LuWN3 (P21/m), C on N's site
functional: ML-DD-RSH-CAM
remark: further charges may be stable
transition level above valence band (0/-1): 1.24 eV

CoSc gate on HfO2, with 2 O/nm² at the interface
functional: ML-r2SCAN meta-GGA
remark: a learned potential made the glass; this method failed a lab check
effective work function: 3.51 eV